ML estimates for materials that may not exist (not simulated directly):

ML-r²SCAN run on SrGa2Si2O8 feldspar finished: highest zone-center longitudinal optical phonon frequency = 1113 cm^-1
ML-r2SCAN+rVV10 run on C2H8Br3AuNO (P-1, No. 2) finished: highest zone-center longitudinal optical phonon frequency = 3394 cm^-1
ML-r²SCAN run on CaMgF4 (Cm, No. 8) finished: highest zone-center longitudinal optical phonon frequency = 597 cm^-1
ML-r²SCAN run on Y2MoO6 (P2/c, No. 13) finished: highest zone-center longitudinal optical phonon frequency = 861 cm^-1